Surrogate-model predictions

PtSe$_{2}$(0001)/CuSe$_{2}$(001) junction by ML-predicted r2SCAN+rVV10 => work of separation (WoS) 0.3 J/m2
TaC(100)/TiRe(100) junction by ML-predicted r2SCAN+rVV10 => work of separation (WoS) 6.8 J/m2
ScRh$_{3}$(111)/AgLaOS(001) junction by ML-predicted r2SCAN+rVV10 (remark: this method failed a lab check: work of separation) => work of separation (WoS) 2.1 J/m2
AlB2-type YSi$_{2}$(11$\bar{2}$0)/RbErS$_{2}$(0001) junction by ML-predicted r2SCAN+rVV10 (remark: this method failed a lab check: work of separation) => work of separation (WoS) 0.3 J/m2
P-4m2 CdZnTe2(100) [zincblende (110)] on Fd-3m La2Hf2O7(110) by ML-predicted r2SCAN+rVV10 => work of separation (WoS) 0.4 J/m2
P63mc Ru7B3(0001) on C2/m NbSb2(10-1) by ML-predicted r2SCAN+rVV10 => work of separation (WoS) 2.9 J/m2
Ta$_{2}$N(10$\bar{1}$0)/TiSi$_{2}$(001) [Fddd] junction by ML-predicted r2SCAN+rVV10 => work of separation (WoS) 3.7 J/m2
CoAl(110)/MgCu$_{2}$(110) junction by ML-predicted r2SCAN+rVV10 => work of separation (WoS) 3.3 J/m2